Surrogate-model predictions

ML-predicted HSE06 gives the ($\mathrm{Be_{In}}$–$\mathrm{In_{i}}$) defect complex in bixbyite In$_{2}$O$_{3}$ a binding energy of the complex for neutral pair from neutral constituents (positive means attraction) of 4.48 eV. surrogate HSE06 gives the ($\mathrm{S_{C}}$–$\mathrm{Cr_{i}}$) defect complex in diamond (C) a binding energy of the complex for $\mathrm{S_{C}}^{0}$ + $\mathrm{Cr_{i}}^{+}$ → ($\mathrm{S_{C}}$-$\mathrm{Cr_{i}}$)$^{+}$ (positive means attraction) of 2.5 eV. ML-HSE06 predicts that the ($\mathrm{C_{Si}}$–$\mathrm{Sr_{Zr}}$) defect complex in ZrSiO$_{4}$ (space group I4$_{1}$/amd, No. 141) has a binding energy of the complex for $\mathrm{C_{Si}}^{0}$ + $\mathrm{Sr_{Zr}}^{-}$ → ($\mathrm{C_{Si}}$-$\mathrm{Sr_{Zr}}$)$^{-}$ (positive means attraction) of 1.3 eV. ML-estimated HSE06 predicts that the ($\mathrm{C_{i}}$–$\mathrm{F_{i}}$) defect complex in α-quartz SiO$_{2}$ (space group P3$_{2}$21, No. 154) has a binding energy of the complex for Fermi energy at mid-gap (positive means attraction) of 2.01 eV. estimated HSE06 gives Be on Hf's site next to interstitial H in monoclinic HfO2 (space group P21/c) a binding energy of the complex for $\mathrm{Be_{Hf}}^{2-}$ + $\mathrm{H_{i}}^{+}$ → ($\mathrm{Be_{Hf}}$-$\mathrm{H_{i}}$)$^{-}$ (positive means attraction) of 1.56 eV. ML-estimated HSE06 gives P on Ga's site next to interstitial Li in InGaZnO4 (space group P2/m) (an ordered alloy) a binding energy of the complex for neutral pair from neutral constituents (positive means attraction) of 0.29 eV. ML-HSE06 predicts that P on Al's site next to Zn on Al's site in wurtzite AlN (space group P63mc) has a binding energy of the complex for Fermi energy at mid-gap (positive means attraction) of 1.22 eV. surrogate HSE06 gives Mn on Ga's site next to Sr on Ga's site in zinc-blende GaAs (space group F-43m) a binding energy of the complex for $\mathrm{Mn_{Ga}}^{-}$ + $\mathrm{Sr_{Ga}}^{-}$ → ($\mathrm{Mn_{Ga}}$-$\mathrm{Sr_{Ga}}$)$^{2-}$ (positive means attraction) of -0.19 eV. ML-predicted HSE06 gives P on Be's site next to interstitial Na in wurtzite BeO (space group P63mc) a binding energy of the complex for $\mathrm{P_{Be}}^{-}$ + $\mathrm{Na_{i}}^{+}$ → ($\mathrm{P_{Be}}$-$\mathrm{Na_{i}}$)$^{0}$ (positive means attraction) of 1.54 eV. ML-estimated HSE06 gives Ag on Si's site next to Ca on Si's site in beta-Si3N4 (space group P63/m) a binding energy of the complex for $\mathrm{Ag_{Si}}^{3-}$ + $\mathrm{Ca_{Si}}^{2-}$ → ($\mathrm{Ag_{Si}}$-$\mathrm{Ca_{Si}}$)$^{5-}$ (positive means attraction) of -2.01 eV. ML-predicted HSE06 gives a defect pair of a platinum substitutional and vanadium at an interstitial site in Si a binding energy of the complex for $\mathrm{Pt_{Si}}^{0}$ + $\mathrm{vanadium_{i}}^{2+}$ → ($\mathrm{Pt_{Si}}$-$\mathrm{vanadium_{i}}$)$^{2+}$ (positive means attraction) of 0.85 eV. surrogate HSE06 gives F on O's site next to Li on Al's site in alpha-Al2O3 (space group R-3c) a binding energy of the complex for $\mathrm{F_{O}}^{+}$ + $\mathrm{Li_{Al}}^{-}$ → ($\mathrm{F_{O}}$-$\mathrm{Li_{Al}}$)$^{0}$ (positive means attraction) of 1.18 eV. surrogate HSE06 gives Mn on Ga's site next to Y on Ga's site in wurtzite GaN (space group P63mc) a binding energy of the complex for $\mathrm{Mn_{Ga}}^{2+}$ + $\mathrm{Y_{Ga}}^{0}$ → ($\mathrm{Mn_{Ga}}$-$\mathrm{Y_{Ga}}$)$^{2+}$ (positive means attraction) of 0.22 eV. ML-predicted HSE06 gives the ($\mathrm{C_{P}}$–$\mathrm{Cr_{i}}$) defect complex in InP a binding energy of the complex for $\mathrm{C_{P}}^{-}$ + $\mathrm{Cr_{i}}^{2+}$ → ($\mathrm{C_{P}}$-$\mathrm{Cr_{i}}$)$^{+}$ (positive means attraction) of 1.06 eV. surrogate HSE06 predicts that the ($\mathrm{Ta_{Hf}}$–$\mathrm{Zn_{Zr}}$) defect complex in HfZrO$_{4}$ (space group Pc, No. 7) (an ordered alloy) has a binding energy of the complex for neutral pair from neutral constituents (positive means attraction) of 4.04 eV. estimated HSE06 predicts that the ($\mathrm{Sb_{Si}}$–$\mathrm{Fe_{i}}$) defect complex in zinc blende SiGe (an ordered alloy) has a binding energy of the complex for $\mathrm{Sb_{Si}}^{+}$ + $\mathrm{Fe_{i}}^{+}$ → ($\mathrm{Sb_{Si}}$-$\mathrm{Fe_{i}}$)$^{2+}$ (positive means attraction) of -0.3 eV. surrogate HSE06 gives Ca on Sn's site next to interstitial Fe in rutile SnO2 (space group P42/mnm) a binding energy of the complex for $\mathrm{Ca_{Sn}}^{2-}$ + $\mathrm{Fe_{i}}^{2+}$ → ($\mathrm{Ca_{Sn}}$-$\mathrm{Fe_{i}}$)$^{0}$ (positive means attraction) of 2.53 eV. surrogate HSE06 gives a defect pair of a carbon dopant on a gallium site and vanadium at an interstitial site in β-Ga$_{2}$O$_{3}$ a binding energy of the complex for $\mathrm{C_{Ga}}^{+}$ + $\mathrm{vanadium_{i}}^{0}$ + e⁻ → ($\mathrm{C_{Ga}}$-$\mathrm{vanadium_{i}}$)$^{0}$ (positive means attraction) of 1.87 eV. ML-HSE06 gives the ($\mathrm{Ga_{Ge}}$–$\mathrm{Cr_{i}}$) defect complex in alpha-quartz GeO$_{2}$ (space group P3$_{1}$21, No. 152) a binding energy of the complex for $\mathrm{Ga_{Ge}}^{0}$ + $\mathrm{Cr_{i}}^{2+}$ → ($\mathrm{Ga_{Ge}}$-$\mathrm{Cr_{i}}$)$^{2+}$ (positive means attraction) of 1.04 eV. ML-predicted HSE06 predicts that the ($\mathrm{Ga_{Hf}}$–$\mathrm{Na_{i}}$) defect complex in zircon-type HfSiO$_{4}$ has a binding energy of the complex for Fermi energy at the valence band edge (positive means attraction) of 0.35 eV. ML-predicted HSE06 predicts that the ($\mathrm{P_{C}}$–$\mathrm{Zn_{C}}$) defect complex in 4H-SiC (space group P6$_{3}$mc, No. 186) has a binding energy of the complex for $\mathrm{P_{C}}^{+}$ + $\mathrm{Zn_{C}}^{+}$ → ($\mathrm{P_{C}}$-$\mathrm{Zn_{C}}$)$^{2+}$ (positive means attraction) of -0.15 eV. ML-estimated HSE06 gives the ($\mathrm{Li_{Zn}}$–$\mathrm{Fe_{i}}$) defect complex in zinc blende ZnS (space group F$\bar{4}$3m, No. 216) a binding energy of the complex for $\mathrm{Li_{Zn}}^{-}$ + $\mathrm{Fe_{i}}^{2+}$ → ($\mathrm{Li_{Zn}}$-$\mathrm{Fe_{i}}$)$^{+}$ (positive means attraction) of 1.34 eV. ML-predicted HSE06 predicts that the ($\mathrm{Cu_{Si}}$–$\mathrm{F_{O}}$) defect complex in sinoite (Si$_{2}$N$_{2}$O) has a binding energy of the complex for neutral pair from neutral constituents (positive means attraction) of 5.45 eV. ML-estimated HSE06 gives the ($\mathrm{Ga_{Mg}}$–$\mathrm{Li_{i}}$) defect complex in MgO a binding energy of the complex for $\mathrm{Ga_{Mg}}^{-}$ + $\mathrm{Li_{i}}^{+}$ → ($\mathrm{Ga_{Mg}}$-$\mathrm{Li_{i}}$)$^{0}$ (positive means attraction) of 0.8 eV.